These calculated values have been blurred a little, so none is exact

2H-WS2 in P63/mmc, Nb substituting for W adjacent to a vacancy on the W sublattice | approximate HSE06 (remark: Nb_W–v_W(-3) may not be converged) | transition level for -2/-3 relative to the VBM: 1.45 eV
zinc-blende CdTe, As at a site normally held by Te with the H interstitial as its nearest neighbour | approximate HSE06 | Fermi-level-dependent binding energy at mid-gap: 1.08 eV
silicon, Sn_Si-Cr_i complex | approximate HSE06 | binding energy of the pair in charge state +1: 0.03 eV
bixbyite In2O3, O vacancy beside Sn at an In site | approximate HSE06 | ε(+3/+1) − E_V: 2.25 eV